Estimates, from a fitted model

Columns: ML-estimated lattice parameter a [nm]; ML-estimated Young modulus [GPa]
I4̄ Hf₃P 0.982 186
P6/mmm BaTa₆Sn₆ 0.650 174
R3c ScGaO₃ 0.5004 245
R3̄ Gd₃Rh₂ 0.913 58
I4/mmm SrRh₂Sn₂ 0.4416 107
R3̄ K₂Ta₆PbCl₁₈ 0.992 32.8
R3m Ge0.88Zr0.005Sb0.047Bi0.053Te 0.5381 48.9
I213 Nd4P6H3C3O18 1.084 67
P4/mmm GdLu2FO4 0.5314 184
P6₃/mmc Sc₀.₈₈Nb₀.₁₂Fe₂ 0.5614 159
R-3m Mn0.24Pb0.55Bi2.15Te2.8Ce1.2 0.5287 56
P4/nmm Ca(SnPd)₂ 0.4488 58
I4/mmm SmScGe 0.4249 115
R3m C₉H₆Si₁₂S₄Mg₄ 0.6141 118
I4/mmm PrIn8Co4 0.905 119
R3̄ Zn₀.₉Ni₀.₁PbF₆ 0.5260 49.9